| Formula | Symmetry | Case | Method | Remark | Result |
|---|---|---|---|---|---|
| triclinic B₃Cs₂K₉Sb₈ | P1̄ | - | ML-DFT (r2SCAN) | - | modulus of rigidity (G) 7.4 GPa |
| a-Si₂₄.₁Zn₁₆.₁O₅₀.₈N₉ | - | - | ML-r2SCAN with HSE06's shift | a learned potential made the glass; this method failed a lab check | estimated Tauc gap 4.27 eV |
| rhombohedral Ga₂S₆Zn₃ | R3 | neutral vacancy on the sulfur sublattice (V_{S}), S-rich | ML-r2SCAN+rVV10 | - | E_f 2.69 eV |
| hexagonal AsZr | P6₃/mmc | (0001)-oriented surface | ML-DFT (r2SCAN) | - | workfunction 4.98 eV |
| C16H15N3O5 | P-1 | (01-4) surface | ML-r2SCAN+rVV10 | - | ionization potential 5.54 eV |
| Ti2N on GaSb(110) | - | - | ML-DFT (r2SCAN) | - | specific interfacial energy 1.11 J/m² |
| orthorhombic BiCu₃In₂S₄Se₂ | Pnma | - | ML-DFT (r2SCAN) | - | B0 60 GPa |
| monoclinic Cs₁₄F₄₈Rb₂ReTc₇ | C2 | - | ML-DD-r2SCANH | - | estimated band gap Eg 5.44 eV |
| a-GaGeTeS (atomic ratio Ga:Ge:Te:S = 19:28:16:37) | - | - | ML-r2SCAN+rVV10 | a learned potential made the glass | energy of formation ΔEf -0.31 eV per atom |
| tetragonal Hf₂N₄NbSc | I4̄m2 | - | ML-DFT (r2SCAN) | - | B0 273 GPa |
| tetragonal IrPdSr | P4/nmm | - | ML-r2SCAN+rVV10 | - | formation energy from the elements -0.33 eV per atom |
| cubic Hf₃N₃Y | I4₁32 | - | ML-DFT (r2SCAN) | - | electron-phonon resistivity at 300 K 61 μΩ·cm |
| a-Zn₂₀Ge₁₃.₆Ti₆.₄O₆₀ | - | - | ML-DFT (r2SCAN) | a learned potential made the glass | static relative permittivity εr 12.8 |
| Ni4Ge3As | P-1 | (001) surface | ML-DFT (r2SCAN) | - | E_ads(H) from r2SCAN -0.16 eV |
| orthorhombic Au₉Rh₃Y₂ | Cmcm | - | ML-DFT (r2SCAN) | - | modulus of rigidity (G) 37.3 GPa |
| V₃Sb(110) on top of silicon carbide (111)B [F4̄3m] | - | - | ML-r2SCAN+rVV10 | this method failed a lab check | work per unit area to separate the interface into two free surfaces 6.01 J/m² |